Estimated by a model fitted to DFT

orthorhombic Y4C5 (010) covered by tetragonal TaP (101) by estimated r²SCAN+rVV10 -> work of separation W_sep 2.79 J/m²
zinc-blende ZnTe (110) covered by orthorhombic Ni2Ge (001) by estimated r²SCAN+rVV10 (remark: this method failed a lab check: work of separation) -> work of separation W_sep 1.57 J/m²